Compound	Symmetry	Functional	Result
rhombohedral Na₆PtO₁₂	R3̄, No. 148	ML-r²SCAN	vibrational free energy at 298 K 29 meV atom⁻¹
monoclinic Cu₂TeBr₆	P2₁/c, No. 14	ML-r2SCAN + SOC	r2SCAN-calculated gap including spin-orbit effects 1.3 eV